Estimates, from a fitted model

For each compound: ML-estimated work function [eV]; ML-estimated bulk modulus B [GPa]
Ta₀.₂₃Zr₀.₇₇C: 3.76, 242
Ti0.05Tm0.95: 3.12, 46.6
ZrRu₀.₀₃₇₆C₀.₉₀₂₄: 3.68, 216
SnSrSe2: 4.25, 42.6
In₀.₂Ag₀.₈: 4.36, 91
Se₀.₃Nd₀.₇P₅.₈₆: 4.57, 45.1
SrY₄: 2.89, 29.8
As₀.₉₉₅₈Te₀.₀₀₄₂: 4.71, 39.9
Ti₂Fe₂Si₃: 4.34, 176
BaMnSeF: 3.52, 53
Al₆W: 4.37, 120
La0.16Sr0.84B6: 2.79, 163
InSnO: 4.18, 59
Yb₃Ag₃Sb₄: 3.87, 63
CoBi₂Se₄: 4.96, 36.5
V₀.₇₅Si₂W₀.₂₅: 4.70, 185
Ge₀.₆₉Sn₀.₃₁: 4.61, 65
AgCl₃: 6.12, 15.9
Nb₄.₇₇Te₃.₆₈S₀.₃₂: 4.05, 90
RbSm₀.₇₅Gd₀.₂₅O₂: 3.08, 79
Ca2W: 3.02, 30.2
AlGa₂N₄H₈Se₂Cl: 5.06, 25.6
Yb₂Cr: 2.88, 31.1
AuInTe₂: 4.78, 41.9
NdAgGe: 3.60, 84